Estimated by a model fitted to DFT

| crystal | functional | remark | W_sep [J/m^2] |
|---|---|---|---|
| FePd(101) [P4/mmm]/W(111) [Pm-3n] | ML-estimated r2SCAN+rVV10 | - | 4.49 |
| Co2Al9(101) [P2_1/c]/Rb2PbCl6(111) [Fm-3m] | ML-estimated r2SCAN+rVV10 | this method failed a lab check: work of separation | 1.75 |
| Bi(0001) on TiSi-ended Ti5Si3(10−11) (Mn5Si3 structure) | ML-estimated r2SCAN+rVV10 | this method has passed no lab check, and failed one on pairs that react | 1.31 |
| Al-terminated Ta2AlC(0001) (211 MAX type) with a Pd(111) overlayer | ML-estimated r2SCAN+rVV10 | this method has passed no lab check, and failed one on pairs that react | 4.9 |